Hydrogen in an interstitial position in trigonal calcium metaantimonate (CaSb2O6) (P-31m) was studied in an ML model of the study of a defect (r²SCAN, against HSE06's band edges) (remark: further charges may be stable), where its mid-gap defect formation energy in the most favourable chemical-potential limit equals -0.07 eV.
Within ML-r²SCAN+rVV10 with HSE06 band edges, Mg on Sc's site in ScInS3 (Cmc21) (in the growth that favours it most) (remark: further charges may be stable) is found to have a formation energy for E_F in the middle of the band gap of 0.11 eV.
A praseodymium-on-cadmium substitution in tetragonal ordered CdSe0.2S0.8 (I4/mmm) (in the growth that favours it most) was studied in ML-r²SCAN with HSE06 band edges (remark: further charges may be stable), where its formation energy for E_F in the middle of the band gap equals -0.57 eV.
Within ML-r²SCAN+rVV10 with HSE06 band edges, a cobalt-on-antimony substitution in triclinic O21S6Sb2 (P-1) (in the growth that favours it most) (remark: further charges may be stable) is found to have a formation energy for E_F in the middle of the band gap of 0.03 eV.
The selenium self-interstitial in cubic cadmium selenate (CdSeO4) (F-43m) (in the growth that favours it most) was studied in ML-r²SCAN with HSE06 band edges (remark: further charges may be stable), where its formation energy for E_F in the middle of the band gap equals 2.29 eV.
Within ML-r²SCAN+rVV10 with HSE06 band edges, a nitrogen-on-selenium substitution in tetragonal barium triselenide (BaSe3) (P-421m) (in the growth that favours it most) (remark: further charges may be stable) is found to have a formation energy for E_F in the middle of the band gap of 3.62 eV.
Within ML-r²SCAN+rVV10 with HSE06 band edges, Na vacancy in Na2LiCe3S6 (C2/m) (in the growth that favours it most) (remark: further charges may be stable) is found to have a formation energy for E_F in the middle of the band gap of 0.34 eV.
Within ML-r²SCAN with HSE06 band edges, interstitial P in CsTaB2O6 (Pmn21) (in the growth that favours it most) (remark: further charges may be stable) is found to have a formation energy for E_F in the middle of the band gap of 1.06 eV.